The following values are all machine-learning estimates of the named functional's results, rather than calculations or measurements. Some random noise has been added.

Q: What is the estimated DFT-HSE06 pairing energy (neutral pair from neutral constituents, > 0 is attractive) for P_{N}-Bi_{N} in BN (#216)? A: 1.2 eV.
The binding energy of the complex (neutral defects, isolated defects minus complex) obtained with estimated DFT-HSE06 for C on B's site next to S on As's site in cubic BAs (F-43m) is about 1.0 eV.
For the binding energy (positive if they attract) (between neutral defects) for Bi on Al's site next to interstitial Al in zinc-blende AlAs (F-43m), the estimated DFT-HSE06 value is about 0.2 eV.
This section concerns interstitial titanium next to silver incorporated on the hafnium sublattice in ferroelectric orthorhombic hafnium(IV) oxide, whose binding energy Eb for neutral defects (positive if bound) in estimated DFT-HSE06 is 7.6 eV.
Based on estimated DFT-HSE06, the pairing energy (energy cost of separating the pair) for neutral pair from neutral constituents for the silver-rhenium pair (Ag_i–Re_In) in zincblende InP (F-43m) is estimated at about 0.22 eV.
For a vacancy of As next to interstitial W in cubic BAs (F-43m), the estimated DFT-HSE06 E_b for neutral defects (energy released on pairing) is about 4.19 eV.
For the Cr-Sb pair (Cr_Zr–Sb_Hf) in ordered Hf0.5Zr0.5O2 (#7, ordered alloy phase), the pairing energy (neutral pair from neutral constituents, energy cost of separating the pair) at the estimated DFT-HSE06 level of theory is 3.8 eV.
At the estimated DFT-HSE06 level, the binding energy Eb (energy released on pairing) for neutral defects for As on Sn's site next to interstitial Na in alpha-SnO (P4/nmm) is 0.2 eV.
Entry for H on O's site next to Sb on Sn's site in rutile SnO2 (P42/mnm): estimated DFT-HSE06 binding energy (positive if they attract) (between neutral defects) = 0.8 eV.
With exchange and correlation described by estimated DFT-HSE06, the binding energy of the complex (positive = bound) for neutral defects for a S-for-Sb substitution complexed with a Ba-for-Ga substitution (SSb–BaGa) in zincblende GaSb is 2.1 eV.
According to estimated DFT-HSE06, the binding energy (positive if they attract) (between neutral defects) for a complex of a Ca atom occupying a Be lattice site and a vanadium interstitial defect in wurtzite beryllia equals 0.3 eV.
Note that the estimated DFT-HSE06 complex binding energy for neutral defects (positive = bound) for the (W_i–Li_B) defect complex in BN (F-43m) is 7.2 eV.
Result for Bi replacing In neighboring interstitial Li in zinc blende indium monophosphide (F$\bar{4}$3m, No. 216), estimated DFT-HSE06 level, binding energy (positive if they attract) (between neutral defects): 0.5 eV.
